These calculated values have been blurred a little, so none is exact.

When Mg_Al, Mg_Ga or Mg_In at the In0.5Al0.5P/In0.5Ga0.5P(001) interface (impurity sheet density 1.55×10¹⁴ cm⁻²) is treated with approximate HSE06, the E_seg (relative to bulk In0.5Ga0.5P) is 0.14 eV.
Entry for F as an interstitial at the interface of AlAs on GaAs(001) (1.56×10¹⁴ per cm²): approximate HSE06 E_seg (relative to bulk AlAs) = about -0.1 eV.
The approximate r2SCAN result for the E_seg (relative to bulk AlAs) of AlAs on GaAs(001) with Cu incorporated interstitially at the interface (impurity sheet density 1.56×10¹⁴ cm⁻²) is 0.07 eV.
For Li as an interstitial at the interface of Si0.5Ge0.5 on Si(111) (0.65×10¹⁴ per cm²) (remark: the alloy is an ordered stand-in), approximate r2SCAN gives the E(impurity at interface) − E(impurity in bulk Si) as -0.03 eV.
When In0.25Ga0.75As on GaAs(001) with F incorporated interstitially at the interface (impurity sheet density 1.56×10¹⁴ cm⁻²) is treated with approximate r2SCAN, the E_seg (relative to bulk GaAs) is about -0.19 eV.
The predicted E(impurity at interface) − E(impurity in bulk Ge) for Si0.5Ge0.5 on Ge(001) with a substitutional S impurity (Ge or Si site) at the interface (impurity sheet density 1.55×10¹⁴ cm⁻²) (remark: the alloy is an ordered stand-in), using approximate HSE06, is about -0.22 eV.
Within approximate r2SCAN, the E(impurity at interface) − E(impurity in bulk Si) for the Si0.75Ge0.25/Si(001) interface containing Br interstitials (impurity sheet density 0.84×10¹⁴ cm⁻²) (remark: the alloy is an ordered stand-in) comes to -0.05 eV.
The approximate r2SCAN result for the E(impurity at interface) − E(impurity in bulk Si) of In in place of Ge or Si at the interface of Ge on Si(110) (1.59×10¹⁴ per cm²) is -0.5 eV.
With the approximate r2SCAN functional, the E_seg (relative to bulk In0.5Ga0.5P) for In0.5Al0.5P on (001) In0.5Ga0.5P with As substitution for P at the interface (impurity sheet density 1.55×10¹⁴ cm⁻²) works out to about -0.03 eV.
In the approximate r2SCAN description of Sc substituting for Al or Ga at the Al0.25Ga0.75As/GaAs(001) interface (impurity sheet density 0.78×10¹⁴ cm⁻²), the E_seg (relative to bulk Al0.25Ga0.75As) is 0.1 eV.
This section concerns Si_Al, Si_Ga or Si_In at the In0.5Al0.5As/In0.5Ga0.5As(001) interface (impurity sheet density 1.44×10¹⁴ cm⁻²), whose E_seg (relative to bulk In0.5Ga0.5As) in approximate HSE06 is 0.0 eV.
The value we adopt for the approximate r2SCAN E_seg (relative to bulk Si0.5Ge0.5) of Si0.5Ge0.5 on Ge(001) with a substitutional B impurity (Ge or Si site) at the interface (impurity sheet density 0.78×10¹⁴ cm⁻²) (remark: the alloy is an ordered stand-in) is about -0.1 eV.
Within approximate HSE06, the E(impurity at interface) − E(impurity in bulk Ge) for GaAs on Ge(001) with C incorporated on Ge sites at the interface (impurity sheet density 1.55×10¹⁴ cm⁻²) comes to -0.28 eV.
Turning to AlAs on GaAs(001) with H incorporated interstitially at the interface (impurity sheet density 1.56×10¹⁴ cm⁻²) (remark: a nearly equal site gives another shift), the approximate r2SCAN E_seg (relative to bulk GaAs) amounts to -0.08 eV.
If you need the E_seg (relative to bulk Si0.5Ge0.5) for Si0.5Ge0.5 on Ge(001) with a substitutional Pb impurity (Ge or Si site) at the interface (impurity sheet density 1.55×10¹⁴ cm⁻²) (remark: the alloy is an ordered stand-in), approximate r2SCAN gives about 0.0 eV.
